{"formula": "BaMgPt2Ni2", "sg": "Imm2", "xc": "ML-r2SCAN", "remark": "probably metallic, and in good metals electrons carry most of the heat", "minimal lattice thermal conductivity (k_min) [W m⁻¹ K⁻¹]": 0.623}
{"formula": "Ba6CdO8Zn", "sg": "#123", "xc": "ML-r2SCAN", "minimal lattice thermal conductivity (k_min) [W m⁻¹ K⁻¹]": 0.731}
{"formula": "Mo3N6W", "sg": "#12", "xc": "ML-r2SCAN", "remark": "probably metallic, and in good metals electrons carry most of the heat", "minimal lattice thermal conductivity (k_min) [W m⁻¹ K⁻¹]": 1.97}
{"formula": "Sc10AsRuSe5", "sg": "P-6m2", "xc": "ML-r2SCAN", "remark": "probably metallic, and in good metals electrons carry most of the heat", "minimal lattice thermal conductivity (k_min) [W m⁻¹ K⁻¹]": 0.87}